Surrogate-model predictions

* α-Al2O3, Ge_Al-S_O pair: surrogate HSE06 (remark: shallow levels aren't counted) (-1/-3) charge transition level above the VBM 7.6 eV
* monoclinic ZrO2, Nb_Zr-Ta_Zr pair: estimated HSE06 (remark: shallow levels aren't counted) (+2/+1) charge transition level above the VBM 3.63 eV
* monoclinic HfO2, S_O-Cr_i pair: ML-predicted HSE06 (remark: shallow levels aren't counted) (-1/-2) charge transition level above the VBM 5.41 eV
* alpha-quartz SiO2 (space group P3221), Y on Si's site next to Zn on Si's site: surrogate HSE06 (remark: shallow levels aren't counted) (0/-1) charge transition level above the VBM 2.37 eV
* β-Ga2O3 (space group C2/m), C on O's site next to Cu on Ga's site: ML-predicted HSE06 (remark: shallow levels aren't counted) (-1/-2) charge transition level above the VBM 3.67 eV